In place of calculations or measurements, all entries below give a machine-learned model's estimate of what the named method would yield. Some random noise has been added.

Going by estimated r2SCAN, the segregation energy (best interface site versus semiconductor bulk, negative values favour pile-up) for substitutional Ge sitting between the V3Si film and the Si(110) surface (remark: an idealized interface) should be about -0.01 eV.
Density functional theory with estimated r2SCAN puts the segregation energy (minimum dopant energy over interface sites minus its energy within the semiconductor) for In on the Si sublattice at the buried interface of NbS-covered Si(001) (remark: an idealized interface) at -2.34 eV.
[estimated r2SCAN] The segregation energy for Ga on a host lattice site placed at the Ni3Si-on-Ge(110) interface (remark: an idealized interface) is -0.2 eV.
We report the estimated r2SCAN best-site segregation energy (interface minus semiconductor interior) for interstitial Pt located at the SiGe(001)/Sr5Si3 boundary (remark: an idealized interface) as -2.2 eV.
With estimated r2SCAN, the best-site segregation energy for a substitutional Mg atom at an interface site in the V3Ge/SiGe(110) stack (remark: an idealized interface) is -1.5 eV.
Here the interface segregation energy (lowest-energy interface site minus semiconductor bulk site) for an extra Sc atom between lattice sites at the interface between CaGe2 and Si(111) (remark: an idealized interface) is given by estimated r2SCAN as -0.2 eV.
With exchange and correlation described by estimated r2SCAN, the interfacial segregation energy for a single Sn atom replacing Ge at the Ge(110) face beneath a layer of ZrNi2Ga (remark: an idealized interface) is about -0.38 eV.
Evaluating the segregation energy for a single W interstitial at the plane of contact between Gd and Si(001) (remark: an idealized interface) with estimated r2SCAN gives -3.44 eV.
With the estimated r2SCAN functional, the interface segregation energy (lowest-energy interface site minus semiconductor bulk site) for S substituting for Ge located at the Ge(110)/Os boundary (remark: an idealized interface) works out to about -2.05 eV.
